Provenance: each value below was estimated by a machine-learned model emulating the named method, and none was calculated or measured. Some random noise has been added.

This section concerns a substitutional Bi atom at the interface of Si(001) with an overlayer of amorphous Hf0.6Mg0.4O1.6 (remark: an idealized interface; a learned potential made the glass), whose segregation energy (best interface site versus semiconductor bulk, negative values favour pile-up) in ML-estimated DFT-r2SCAN is -0.6 eV.
This section concerns the Au<sub>Ge</sub>–Au<sub>Ge</sub> pair in zinc blende SiGe (compositionally ordered alloy), whose E<sub>b</sub> (positive if bound) for neutral defects in ML-estimated DFT-HSE06 is about 0.2 eV.
Using ML-estimated DFT-r2SCAN, we find that the relaxed separation work for Sn(100)/Pd2Si(11-21) with Cl impurities at 2.8e14 cm⁻² between film and substrate (remark: not checked against measurements) is about 0.75 J/m^2.
For a nearest-neighbor Li_La–Ta_La pair in rhombohedral lanthanum aluminate (R-3c), we find the ML-estimated DFT-HSE06 association energy (isolated defects minus complex) for neutral defects to be 5.0 eV.
ML-estimated DFT-HSE06 puts the pairing energy (isolated defects minus complex) for neutral defects for Al on Si's site next to interstitial Ni in diamond cubic Si (Fd-3m) at about 1.3 eV.
Going by ML-estimated DFT-r2SCAN, the relaxed work of separation for Pt(111) deposited over 12.3 atoms of B per square nanometre on baddeleyite-type HfO2(001) (remark: not checked against measurements) should be 1.54 J/m^2.
Going by ML-estimated DFT-r2SCAN, the bulk-to-interface transfer energy (dopant energy at the best interface site minus that in the semiconductor) for an interstitial Hf atom at an interface site in the Pt2Sn3/Si(001) stack (remark: an idealized interface) should be -2.3 eV.
For the 1NN complex of the Ru_W substitutional defect with an adsorbed Mn atom in 1L WS2, the ML-estimated DFT-HSE06 pairing energy (isolated neutral defects minus neutral pair, positive if bound) is 3.1 eV.
The ML-estimated DFT-r2SCAN functional places the best-site segregation energy for Ga on the Si sublattice at the interface of Si(001) with an overlayer of amorphous ErLaO3 (remark: an idealized interface; a learned potential made the glass) at 0.3 eV.
With exchange and correlation described by ML-estimated DFT-HSE06, the binding energy (positive if they attract) (between neutral defects) for a vacancy of O next to interstitial F in Cu2O (Pn-3m) is about 1.9 eV.
If you need the binding energy (positive if they attract) (between neutral defects) for a complex of an interstitial chlorine atom and a strontium substitutional (Cl_i–Sr_Si) in Si, ML-estimated DFT-HSE06 gives about 2.4 eV.
Turning to Pt-ended PtCoO2(0001) coated with Co(0001), with an amount of Zr equivalent to 0.56 ML at the boundary (remark: this method has passed no lab check, and failed one on pairs that react), the ML-estimated r2SCAN+rVV10 separation energy per unit area (after relaxation, impurity kept on the side that minimizes the energy) amounts to 5.22 J/m^2.
Using ML-estimated r2SCAN+rVV10, we find that the relaxed work of separation (impurity left on the energetically preferred surface) for In(101) deposited over F at an areal density of 10.7 nm^-2 on Ta2C(0001) (remark: this method has passed no lab check, and failed one on pairs that react) is 0.68 J/m^2.
Within ML-estimated r2SCAN+rVV10, the work of separation (relaxed separated slabs minus the joined interface, per unit area, with the impurity on its preferred side) for Nb(110) deposited over C impurities at 8.4e14 cm⁻² on GaN(10-10) (remark: this method failed its lab check) comes to 2.3 J/m^2.
If ML-estimated DFT-r2SCAN is used for As on a host lattice site in the interfacial region of NiGa (CsCl type)/Si(111) (remark: an idealized interface), the resulting bulk-to-interface segregation energy is -0.5 eV.
With ML-estimated DFT-HSE06, the binding energy (positive if they attract) (between neutral defects) for a defect pair of Hf incorporated on the Si sublattice and an interstitial vanadium atom in zinc-blende SiGe (ordered alloy) is 1.2 eV.
As for a pair made of a substitutional Nb atom and a substitutional Ti atom in diamond (C), the Eb (neutral pair from neutral constituents, positive means attraction) with ML-estimated DFT-HSE06 comes out at about 2.0 eV.
Going by ML-estimated DFT-r2SCAN, the segregation energy per atom (most stable interface position minus a position inside the semiconductor) for the Li interstitial where GdSi2 meets Si(110) (remark: an idealized interface) should be -0.2 eV.
